To the reader: each result here is what a machine-learned model estimates the named functional would give, not a calculation or measurement. Some random noise has been added.

The value we adopt for the ML-r2SCAN meta-GGA work of separation (relaxed, with the impurity staying on whichever surface gives the lower energy) of the Ir (111)/Pd2Si (11-21) boundary decorated with Al at a dose of 1.9e14 cm^-2 (remark: not checked against measurements) is 2.99 J/m².
Result for Os (0001) on ZrO2-terminated BaZrO3 (001) with 12.3 atoms of S per square nanometre trapped beneath the film (remark: this method failed a lab check: a work of adhesion's change between two substrates), ML-r2SCAN+rVV10 level, relaxed interfacial work of separation: 0.4 J/m².
ML-HSE06 hybrid DFT puts the binding energy (positive if they attract) (between neutral defects) for As on Se's site next to interstitial Hf in 2H-WSe2 (P63/mmc) at 2.2 eV.
Density functional theory with ML-r2SCAN+rVV10 puts the impurity-modified work of separation for the Ni (001)/TiN (001) interface with Cl at 0.31 monolayer coverage (remark: this method has passed no lab check, and failed one on pairs that react) at about 0.7 J/m².
[ML-r2SCAN meta-GGA] The minimum segregation energy (interface minus semiconductor interior, at the most favourable site) for P substituting for Si at the junction of Sr and Si (100) (remark: an idealized interface) is -1.3 eV.
We report the ML-HSE06 hybrid DFT binding energy (positive if they attract) (between neutral defects) for an Al-for-Si substitution neighboring an interstitial W atom in zinc-blende Si0.5Ge0.5 (alloy in an ordered configuration) as 1.3 eV.
For the CoAl (110)-on-Co-terminated CoSi (111) interface carrying a sheet density of 1.3e15 Ti atoms per cm² (remark: not checked against measurements), the impurity-modified work of separation at the ML-r2SCAN meta-GGA level of theory is 4.05 J/m².
The ML-r2SCAN meta-GGA number for the interfacial work of separation of the Pt (111)/Al2SiO5 (001) stack with an amount of H equivalent to 0.88 ML between the layers (remark: not checked against measurements) is about 0.5 J/m².
ML-r2SCAN meta-GGA puts the dopant segregation energy (best interface site relative to the semiconductor interior, negative if the interface is preferred) for Ga substituting for Si at the boundary between Si (110) and a film of Zr3Cu4Si2 (relaxed from COD 1539121) (remark: an idealized interface) at -0.8 eV.
For the segregation energy (negative when the best interface site is more stable than a site inside the semiconductor) of the Cl interstitial at the plane of contact between amorphous Y0.8Ta0.2O1.7 and SiGe3 (001) (remark: an idealized interface; a learned potential made the glass), ML-r2SCAN meta-GGA yields -3.4 eV.
In this work, the relaxed work of separation (cost per unit area of detaching the film, with the impurity on the more favourable face) for W (110) on baddeleyite-structured HfO2 (-111) with S at an areal density of 9.2 nm^-2 trapped beneath the film (remark: not checked against measurements) at the ML-r2SCAN meta-GGA level is about 0.04 J/m².
Checked the ML-r2SCAN meta-GGA interface segregation energy (lowest-energy interface site minus semiconductor bulk site) for one Be atom in place of a host Ge atom at the boundary between Ge (111) and a film of NbNi3 (remark: an idealized interface) and got -1.21 eV.
In the ML-r2SCAN meta-GGA description of substitutional Si on the Ge site in the interfacial region of Ti5Ge3/Ge (100) (remark: an idealized interface), the segregation energy per atom (most stable interface position minus a position inside the semiconductor) is -0.5 eV.
This section concerns interstitial Hf next to interstitial N in zinc-blende SiGe (F-43m, an ordered alloy), whose binding energy (positive if they attract) (between neutral defects) in ML-HSE06 hybrid DFT is about 2.2 eV.
The entry for the Ni (111)/AlN (10-10) junction incorporating 0.50 ML of F (remark: this method failed its lab check) records the ML-r2SCAN+rVV10 work of separation (relaxed separated slabs minus the joined interface, per unit area, with the impurity on its preferred side) as about 1.86 J/m².
ML-HSE06 hybrid DFT pair binding energy (> 0 is attractive) for neutral pair from neutral constituents for interstitial Li next to interstitial Nb in zinc-blende SiGe (F-43m, an ordered alloy): 0.7 eV.
Note that the ML-r2SCAN meta-GGA segregation energy per atom (most stable interface position minus a position inside the semiconductor) for a single S interstitial at an interface site in the LaCu2/Ge (110) stack (remark: an idealized interface) is -3.48 eV.
Q: What is the ML-HSE06 hybrid DFT interstitial-to-cluster binding energy for Ge containing an extra Li atom between lattice sites attached to the vacancy-dopant cluster BiV (remark: all defects neutral)? A: 1.4 eV.
